Surrogate-model predictions

* monoclinic ZnGaInO$_4$ (space group P2/m), (As$_{\mathrm{O}}$ + Y$_{\mathrm{Zn}}$) complex, an ordered alloy: ML-predicted HSE (remark: shallow levels aren't counted) (+3/+2) thermodynamic transition level above the valence band edge 0.87 eV
* theta-Al2O3 (space group C2/m), Cl on O's site next to P on Al's site: surrogate HSE (remark: shallow levels aren't counted) (+3/+1) thermodynamic transition level above the valence band edge 3.51 eV